Surrogate-model predictions

We ran estimated r²SCAN+rVV10 on the N-ended Ta2N(0001)–Re(0001) interface (remark: this method has passed no lab check, and failed one on pairs that react) and found that its interfacial work of separation is 3.58 J/m².